Machine-learning estimates for real and hypothetical materials (not calculations).

amorphous Al2O3 with a crystalline Nb3Cr overlayer, with 7 interfacial O atoms per nm² was studied in ML-r²SCAN (remark: a learned potential made the glass), where its work of separation with slabs frozen at the interface geometry equals 1.95 J/m².

Within ML-r²SCAN, amorphous HfO2 with a crystalline NbTaN2 overlayer (remark: a learned potential made the glass) is found to have a work of separation with slabs frozen at the interface geometry of 1.46 J/m².

Within ML-r²SCAN, amorphous HfSiO4 with a ZrSi overlayer (remark: a learned potential made the glass) is found to have a work of separation with slabs frozen at the interface geometry of 1.57 J/m².

amorphous Al2O3 with a crystalline NbTaC2 overlayer, with 7 interfacial O atoms per nm² was studied in ML-r²SCAN (remark: a learned potential made the glass), where its work of separation with slabs frozen at the interface geometry equals 1.72 J/m².

amorphous HfO2 with a Zr3Ga overlayer, with 7 interfacial O atoms per nm² was studied in ML-r²SCAN (remark: a learned potential made the glass), where its work of separation with slabs frozen at the interface geometry equals 3.44 J/m².

LaAl on amorphous Al2O3 was studied in ML-r²SCAN (remark: a learned potential made the glass), where its work of separation with slabs frozen at the interface geometry equals 2.45 J/m².

amorphous SiO2 with an Ir3Ni overlayer was studied in ML-r²SCAN (remark: a learned potential made the glass), where its work of separation with slabs frozen at the interface geometry equals 0.64 J/m².

Within ML-r²SCAN, amorphous SiO2 with a CoTi overlayer (remark: a learned potential made the glass) is found to have a work of separation with slabs frozen at the interface geometry of 2.29 J/m².

Within ML-r²SCAN, amorphous HfSiO4 with a Nb3Tl overlayer (remark: a learned potential made the glass) is found to have a work of separation with slabs frozen at the interface geometry of 0.74 J/m².

Within ML-r²SCAN, Nb3Mg on amorphous Al2O3 (remark: a learned potential made the glass) is found to have a work of separation with slabs frozen at the interface geometry of 1.95 J/m².

amorphous HfO2 with a TaSi3 overlayer, with 4.5 interfacial O atoms per nm² was studied in ML-r²SCAN (remark: a learned potential made the glass), where its work of separation with slabs frozen at the interface geometry equals 2.94 J/m².

Within ML-r²SCAN, amorphous Al2O3 with a largely disordered LaZr overlayer (remark: a learned potential made the glass) is found to have a work of separation with slabs frozen at the interface geometry of 3.68 J/m².

Within ML-r²SCAN, amorphous HfSiO4 with a HfGa overlayer (remark: a learned potential made the glass) is found to have a work of separation with slabs frozen at the interface geometry of 1.51 J/m².

Within ML-r²SCAN, amorphous ZrO2 with a crystalline HfWC2 overlayer (remark: a learned potential made the glass) is found to have a work of separation with slabs frozen at the interface geometry of 2.20 J/m².

amorphous HfO2 with a Pt3Rh overlayer was studied in ML-r²SCAN (remark: a learned potential made the glass), where its work of separation with slabs frozen at the interface geometry equals 1.58 J/m².

amorphous SiO2 with an Y3Ag overlayer was studied in ML-r²SCAN (remark: a learned potential made the glass), where its work of separation with slabs frozen at the interface geometry equals 3.30 J/m².

Within ML-r²SCAN, amorphous HfO2 with a crystalline NbTaC2 overlayer (remark: a learned potential made the glass) is found to have a work of separation with slabs frozen at the interface geometry of 1.80 J/m².

Within ML-r²SCAN, amorphous HfO2 with a V3Nb overlayer (remark: a learned potential made the glass) is found to have a work of separation with slabs frozen at the interface geometry of 3.49 J/m².

Within ML-r²SCAN, amorphous Al2O3 with a Zr3In overlayer (remark: a learned potential made the glass) is found to have a work of separation with slabs frozen at the interface geometry of 2.08 J/m².

Within ML-r²SCAN, amorphous ZrO2 with an AuLa overlayer (remark: a learned potential made the glass) is found to have a work of separation with slabs frozen at the interface geometry of 3.18 J/m².

Within ML-r²SCAN, amorphous SiO2 with a crystalline Ti overlayer (remark: a learned potential made the glass) is found to have a work of separation with slabs frozen at the interface geometry of 3.62 J/m².

amorphous HfO2 with a largely disordered BeTa overlayer, with 2 interfacial O atoms per nm² was studied in ML-r²SCAN (remark: a learned potential made the glass), where its work of separation with slabs frozen at the interface geometry equals 3.59 J/m².

Within ML-r²SCAN, Ir3Sb on amorphous HfO2 (remark: a learned potential made the glass) is found to have a work of separation with slabs frozen at the interface geometry of 0.63 J/m².

Within ML-r²SCAN, amorphous SiO2 with an Au3Mo overlayer (remark: a learned potential made the glass) is found to have a work of separation with slabs frozen at the interface geometry of 0.11 J/m².